Machine-learning estimates, not calculations

{"compound": "MgWO4(110) on a cubic CdS(110) substrate", "method": "estimated r2SCAN+rVV10", "work of separation per unit area [J/m^2]": 0.44}
{"compound": "Immm K2PtS2(011) on I41/a BaMoO4(101)", "method": "estimated r2SCAN+rVV10", "work of separation per unit area [J/m^2]": 0.5}
{"compound": "Hf(10-10) on a ScNbO4(010) substrate", "method": "estimated r2SCAN+rVV10", "remark": "this method failed a lab check: work of separation", "work of separation per unit area [J/m^2]": 2.38}
{"compound": "Fm-3m MgS(100) on I4/mmm SrO2(001)", "method": "estimated r2SCAN+rVV10", "work of separation per unit area [J/m^2]": 0.95}